# A fitted model's guesses for known or invented materials (not simulated directly)

Calculations on ZnFeBi2Se3O12 (space group P3m1, trigonal) with ML-r²SCAN yield a volume scaling exponent of the magnetic moment of 0.0.
Calculations on Cr4Ti5SiO18 (space group P-1) with ML-r2SCAN+U yield a volume scaling exponent of the magnetic moment of 0.2.
With ML-r2SCAN+U, we obtain for Cd4Tc3MoF24 (space group P-42m, tetragonal) a volume scaling exponent of the magnetic moment of 0.0.
Calculations on MnPd9Bi2 (space group P4/mmm, tetragonal) with ML-r²SCAN yield a volume scaling exponent of the magnetic moment of 0.2.
Calculations on Cu4ScO8 (space group P-1, triclinic) with ML-r2SCAN+U yield a volume scaling exponent of the magnetic moment of 0.2.
With ML-r²SCAN, we obtain for WCoCu (space group I4mm) a volume scaling exponent of the magnetic moment of 2.4.
With ML-r²SCAN, we obtain for SbCrMn4 (space group R3m, rhombohedral) a volume scaling exponent of the magnetic moment of 0.8.
With ML-r²SCAN, we obtain for Co3Mn2Zn3 (space group Immm, orthorhombic) a volume scaling exponent of the magnetic moment of 0.6.
With ML-r²SCAN, we obtain for WFe3Se2 (space group P4/mmm) a volume scaling exponent of the magnetic moment of 0.5.
Calculations on Co2FePdSb2 (space group P3m1, trigonal) with ML-r²SCAN yield a volume scaling exponent of the magnetic moment of 0.8.
With ML-r²SCAN, we obtain for Ti4Co2Al5 (space group P2/m, monoclinic) a volume scaling exponent of the magnetic moment of 3.9.
With ML-r²SCAN, we obtain for Ir6CoTe2 (space group P-62m, hexagonal) a volume scaling exponent of the magnetic moment of 1.8.